Machine-learning estimates, not calculations

Formula	Method	Remark	Interfacial work of separation [J m-2]
orthorhombic Pb2OClF(001) covered by CrB-type TaB(111)	ML-estimated r2SCAN+rVV10	this method failed a lab check: work of separation	1.31
R-3m KNdTe2(10-14) on Pnma SrCaSi(100)	ML-estimated r2SCAN+rVV10	-	0.74
cubic LaRh2(100) covered by hcp Er(10-10)	ML-estimated r2SCAN+rVV10	-	3.47
tetragonal SnO(001) covered by orthorhombic YCuS2(100)	ML-estimated r2SCAN+rVV10	-	0.45
tetragonal FePt(001) covered by C15 PrMg2(100)	ML-estimated r2SCAN+rVV10	-	3.87
triclinic Ca2V2O7(101) covered by orthorhombic Nb2B3(010)	ML-estimated r2SCAN+rVV10	this method failed a lab check: work of separation	1.74
tetragonal BaTiO3(110) covered by cubic LaPb3(110)	ML-estimated r2SCAN+rVV10	this method failed a lab check: work of separation	1.28
P-6m2 NbN(10-10) on P-3m1 Pr2O2S(0001)	ML-estimated r2SCAN+rVV10	this method failed a lab check: work of separation	1.01
P-3m1 CaMg2N2(0001) on P4/nmm PbBrF(001)	ML-estimated r2SCAN+rVV10	-	0.29
orthorhombic Zn2SnO4(100) [spinel (110)] covered by orthorhombic LaYO3(100)	ML-estimated r2SCAN+rVV10	-	1.84
monoclinic Ga2O3(100) covered by cubic SrZrO3(110)	ML-estimated r2SCAN+rVV10	-	1.12
cubic BaMoO3(111) covered by hexagonal Zn(0001)	ML-estimated r2SCAN+rVV10	-	1.99